The ML-estimated energy gap of Sr2Ru0.8Lu0.2O4 is close to 0.86 eV. The ML-estimated refractive index of C2 P2Cl is close to 2.39. The ML-estimated melting point of Ni(PF6)F is close to 725 K. The ML-estimated θ_D of Mn0.8Ni0.2 is close to 370 K. The ML-estimated static dielectric constant of RbMn4B3O10 is close to 9. The ML-estimated energy gap of Sn0.75Hf0.25Se2 is close to 0.52 eV. The ML-estimated heat conductivity of Cd3Ge2S6 is close to 4.49 W/(m K). The ML-estimated energy gap of ScTlTe1.99S0.01 is close to 0.60 eV.